ML-r2SCAN meta-GGA predicts that YMg7Ti4Au [P-3m1, No. 164] has an imaginary relative permittivity (2nk) at 633 nm of 20.6.